Values estimated by a neural network for real and hypothetical materials.

Ba3SrLu4PtO11 [No. 167], temperature: 300 K by ML-r²SCAN => lattice thermal conductivity κ_pure of isotopically pure material 2.2 W m-1 K-1
a-SiO2-Li2O-B2O3-CaO (12 mol% CaO, 10.2 mol% Li2O and 9.6 mol% B2O3, balance SiO2) by ML-r²SCAN (remark: a learned potential made the glass) => static dielectric constant ε_0 5.4
Ba6Zr3Ni3HgO16 [P1] by ML-r²SCAN, quasi-harmonic to first order => mean linear thermal expansion coefficient at 300 K from r2SCAN 11 ppm/°C
ordered Cd0.5Hg0.5O [No. 33] by ML-r²SCAN => high-frequency dielectric constant ε_∞ 6.5
ordered K0.5Rb0.5CaRhCl6 [No. 14] by ML-HSE06 => predicted VBM–CBM gap 3.3 eV
RbErS2(10-11) (R-3m)/Ge4As2Te7(0001) (R-3m) stack by ML-r²SCAN+rVV10 (remark: this method failed a lab check) => work of separation 0.2 J/m^2
Sc6BO6N3 [No. 59] by ML-r²SCAN => modulus of rigidity (G) 90 GPa
Mg4SbAsRh6 [Pm], (001) surface by ML-r²SCAN => electron work function 4.2 eV
ordered Hg0.75Zn0.25S [No. 215], Co substitutional on Zn, under the most favorable growth conditions for the defect by ML-r²SCAN+rVV10 with HSE06 band edges (remark: further charges may be stable) => energy of defect formation with the Fermi level at the gap centre 0.1 eV
Ti3GeSe2 [No. 71], (0 0 1) surface by ML-r²SCAN => electron work function 3.9 eV
ordered SrHgSe0.125S1.875 [No. 8] by ML-HSE06 with spin-orbit coupling => predicted VBM–CBM gap 2.5 eV
Ga3Ge2 [No. 164] by ML-r²SCAN => plasma frequency ω_p 5.6 eV
DyPdS2 [P63/mmc] by ML-r²SCAN (remark: 4f levels left out) => predicted VBM–CBM gap 0.0 eV
Th4Cr5B5C6 [P-1] by ML-r²SCAN => modulus of rigidity (G) 108 GPa
amorphous In90Sn6Sc4 oxide by ML-r²SCAN with HSE06's shift (remark: a learned potential made the glass; this method failed a lab check) => predicted optical band gap (Tauc) 2.0 eV
GaBN2 [No. 115], pair of B_Ga and Ga_B antisite defects, charge: 0 by ML-r²SCAN => swap energy ΔE_swap for two nearby atoms 0.5 eV
NbAg2Ge [No. 63], (1 5 1) surface by ML-PBEsol => electron work function 4.5 eV
Cu(001) on Y2SiO5(001) (X2 oxyorthosilicate structure) by ML-r²SCAN+rVV10 with HSE06 band edges => electron injection barrier 3.2 eV
Sc2Cr2Si2C [C2/m], neutral Sc vacancy, Sc-rich by ML-r²SCAN => defect formation energy 4.4 eV
NbN2 [No. 191], (11-22) surface by ML-r²SCAN => electron work function 4.4 eV
Zr8Ge4N3 [No. 12], neutral N vacancy defect, N-rich by ML-r²SCAN => defect formation energy 3.8 eV
TmCrO4Cl [No. 12] by ML-r²SCAN+U and HSE06 => high-frequency dielectric constant ε_∞ 3.6
solid solution of potassium in nickel at a temperature of 900 K by ML-r²SCAN => segregation free energy at grain boundaries (ΔF_seg) -2.0 eV
LaZn12 [I4/mmm] by ML-r²SCAN => plasma frequency ω_p 5.5 eV